{"compound": "rhombohedral SrZr(BO3)2", "space_group": "No. 167", "method": "ML-r²SCAN shifted to the HSE06 gap", "refractive index at 589 nm": 1.8}